The following values are all machine-learning estimates of the named functional's results, rather than calculations or measurements. Some random noise has been added.

Here the segregation energy (best interface site versus semiconductor bulk, negative values favour pile-up) for substitutional Se on the Ge site located at the Ge(110)/TiSi boundary (remark: an idealized interface) is given by ML-r²SCAN as -3.2 eV.
Note on interstitial Mn bound to the dopant-decorated vacancy In2V in diamond-cubic Ge (Fd-3m): trapping energy (energy released when the neutral cluster binds one more neutral interstitial) with ML-HSE is 1.84 eV.
[ML-r2SCAN+rVV10] The relaxed separation work for In(101) on TiSi(001) with an amount of Cl equivalent to 0.25 ML where the two meet (remark: this method has passed no lab check, and failed one on pairs that react) is 1.1 J/m².
Within ML-r2SCAN+rVV10, the film-substrate work of separation (including relaxation, with the impurity remaining on the surface where it is more stable) for Os(0001) on YF3(001) with O impurities at 9.2e14 cm⁻² between them (remark: this method failed a lab check: a work of adhesion's change between two substrates) comes to about 0.3 J/m².
The pair binding energy for neutral defects (energy released on pairing) obtained with ML-HSE for the chromium–arsenic complex (Crᵢ–As_C) in zinc blende silicon carbide is 0.5 eV.
The ML-HSE number for the association energy for neutral defects (positive = bound) of Na at an interstitial site paired with a Nb dopant on a B site in zinc blende boron nitride is 0.4 eV.
